Surrogate-model predictions

Calculations on P63/mmc Ho(10-10) on P63/mcm Ti5Si3(10-11) with ML-predicted r2SCAN+rVV10 yield a work of separation of 3 J/m².
Calculations on tetragonal ZrO2 (001) with a SrSnO3 (010) overlayer with ML-predicted r2SCAN+rVV10 yield a work of separation of 1.66 J/m².
Calculations on PdCoO2 (01-15) with a LaZn5 (0001) overlayer with ML-predicted r2SCAN+rVV10 yield a work of separation of 3 J/m².
Calculations on Cu2SiS3 (010) with a ScAl3 (110) overlayer with ML-predicted r2SCAN+rVV10 (remark: this method failed a lab check: work of separation) yield a work of separation of 1.63 J/m².
With ML-predicted r2SCAN+rVV10, we obtain for Rb2Se (110) with a Bi12SiO20 (110) overlayer a work of separation of 0.79 J/m².
With ML-predicted r2SCAN+rVV10, we obtain for NdCd (110) with a PrHg (110) overlayer a work of separation of 2.13 J/m².
Calculations on RbH (110) with a BaZnF4 (010) overlayer with ML-predicted r2SCAN+rVV10 yield a work of separation of 0.78 J/m².
Calculations on Pm-3m RbAu(100) on P4/nmm PrOI(001) with ML-predicted r2SCAN+rVV10 yield a work of separation of 0.28 J/m².
Calculations on SiGe (110) with a NaMgF3 (001) overlayer with ML-predicted r2SCAN+rVV10 yield a work of separation of 0.93 J/m².
Calculations on SrS (100) with an In4Te3 (010) overlayer with ML-predicted r2SCAN+rVV10 yield a work of separation of 0.26 J/m².
Calculations on Ca2SnO4 (101) with a CoGa (110) overlayer with ML-predicted r2SCAN+rVV10 (remark: this method failed a lab check: work of separation) yield a work of separation of 1.06 J/m².
Calculations on RuAs2 (010) with an YIr2 (111) overlayer with ML-predicted r2SCAN+rVV10 (remark: this method failed a lab check: work of separation) yield a work of separation of 2.98 J/m².
With ML-predicted r2SCAN+rVV10, we obtain for Pnma YCuS2(100) on Cmcm KCuO2(110) a work of separation of 0.9 J/m².
Calculations on ZnSb (001) with a La2O2Se (01-11) overlayer with ML-predicted r2SCAN+rVV10 yield a work of separation of 0.46 J/m².
Calculations on Sc2O2S (0001) with a V2AlC (0001) overlayer with ML-predicted r2SCAN+rVV10 (remark: this method failed a lab check: work of separation) yield a work of separation of 2.02 J/m².
With ML-predicted r2SCAN+rVV10, we obtain for RbLuO2 (0001) with a BiO2 (100) overlayer a work of separation of 0.95 J/m².